{"formula": "InPaZr₂LiCl₁₂", "sg": "P3̄1c, no. 163", "xc": "ML-r²SCAN+rVV10", "formation energy from the elements [eV atom⁻¹]": -2.0}
{"formula": "amorphous Hf43Lu29Ge21Ti7 oxide", "xc": "ML-r²SCAN+rVV10", "remark": "a learned potential made the glass", "ΔE_form [eV atom⁻¹]": -3.3}
{"formula": "Al0.125Ga0.875N/In0.25Ga0.75N on AlN(0001)", "xc": "ML-HSE06+SOC", "remark": "this method failed a lab check", "VBO (Al₀.₁₂₅Ga₀.₈₇₅N − In₀.₂₅Ga₀.₇₅N) [eV]": -0.5}
{"formula": "Mg5Pt4Ge", "sg": "P4/mmm", "xc": "ML-r2SCAN", "predicted energy band gap [eV]": 0.0}
{"formula": "Hf5TiC6", "sg": "C2/m", "xc": "ML-r2SCAN", "formation energy from the elements [eV atom⁻¹]": -1.0}
{"formula": "GaAs/Si on GaAs(110)", "xc": "ML-HSE06+SOC", "remark": "this method failed a lab check", "VBO (GaAs − Si) [eV]": 0.1}
{"formula": "Ti₂La₂O₇", "sg": "Pbam, no. 55", "case": "(110) face, from the bulk band edges", "xc": "ML-HSE06", "valence band maximum below the vacuum level [eV]": 6.5}
{"formula": "interface of GaSb with GaAsSb (18.75% Sb), coherently strained to (001)-oriented GaAs", "xc": "ML-HSE06+SOC", "remark": "this method failed a lab check", "CBO (GaAs₀.₈₁₂₅Sb₀.₁₈₇₅ − GaSb) [eV]": -0.2}
{"formula": "SnZnO₂", "sg": "P2₁/c, no. 14", "xc": "ML-r2SCAN", "remark": "without LO-TO splitting", "top zone-centre optical mode [cm⁻¹]": 632}
{"formula": "Cd₈Te₇S", "sg": "P4̄3m, no. 215", "xc": "ML-HSE06", "predicted energy band gap [eV]": 1.4}
{"formula": "Ga₃Al₉Tm₄N₁₆", "sg": "I4₁/acd, no. 142", "xc": "ML-HSE06", "optical dielectric constant": 5.1}
{"formula": "TiMg₆O₈", "sg": "Fm3̄m, no. 225", "case": "substitutional aluminum on the magnesium site", "xc": "ML-DD-RSH-CAM", "remark": "further charges may be stable", "(+1/0) thermodynamic transition level above the valence band edge [eV]": 5.7}
{"formula": "Tm₂Te₃", "sg": "Fddd, no. 70", "case": "substitutional aluminum on the tellurium site", "xc": "ML-r²SCAN with HSE06 band edges", "remark": "further charges may be stable; 4f levels left out", "(+1/0) thermodynamic transition level above the valence band edge [eV]": 0.7}
{"formula": "PtCo₂Y₅", "sg": "I4/mcm, no. 140", "case": "(112) face", "xc": "ML-r2SCAN", "specific surface energy [J/m²]": 1.1}
{"formula": "interface of KNbO₃ with La₀.₅Y₀.₅Sc₀.₅In₀.₅O₃, coherently strained to (001)-oriented SrTiO₃", "xc": "an ML model of a dielectric-dependent hybrid+SOC", "remark": "this method failed a lab check", "CBO (La₀.₅Y₀.₅Sc₀.₅In₀.₅O₃ − KNbO₃) [eV]": 3.6}
{"formula": "Sr₂BaF₆", "sg": "I4/mmm, no. 139", "case": "substitutional yttrium on the strontium site, growth conditions most conducive to defect formation", "xc": "ML-r²SCAN with HSE06 band edges", "remark": "further charges may be stable", "midgap formation energy [eV]": -2.6}